# Machine-learning estimates for materials that may not exist

When SrTm2O4 (Fd-3m) is calculated with ML-HSE06 (remark: 4f levels left out), the estimated band gap Eg is 5.1 eV.
We ran ML-HSE06 on Hf4GaAs2 (Cmcm) and found that its estimated band gap Eg is 0.0 eV.